Approximate values: calculated results with some random noise added.

The approximate PBE0 number for the binding energy (positive if they attract) (B_Be(-3) + v_Be(-2) → B_Be–v_Be(-5)) of a B substitutional on Be next to the Be vacancy (B_Be–V_Be) in alpha-BeO (remark: some electrons of B_Be–v_Be(-5) may be the host's own; B_Be–v_Be(-5) may not be converged) is -2.0 eV.
For Be on B's site next to Mg on B's site in h-BN (P63/mmc) (remark: Be_B–Mg_B(-2) has rearranged away from the named sites), we find the approximate HSE06 binding energy (positive if they attract) (Fermi level at mid-gap) to be -0.27 eV.
For the binding energy (positive if they attract) (Ge_Ga(+1) + Zn_Ga(-1) → Ge_Ga–Zn_Ga(0)) of Ge on Ga's site next to Zn on Ga's site in wurtzite GaN (P63mc), approximate r2SCAN yields about 0.83 eV.
The approximate HSE06 number for the binding energy (positive if they attract) (Mg_B(-1) + Mg_B(-1) → Mg_B–Mg_B(-2)) of a Mg substitutional on B next to a Mg substitutional on B (Mg_B–Mg_B) in zinc-blende BN is -0.8 eV.
Using approximate HSE06, we find that the binding energy (positive if they attract) (Fermi level at mid-gap) for S on O's site next to a vacancy of Hf in monoclinic HfO2 (P21/c) (remark: S_O–v_Hf(0) can rearrange into a lower defect; S_O–v_Hf can rearrange into a lower defect; v_Hf(-4) may not be converged) is 4.28 eV.
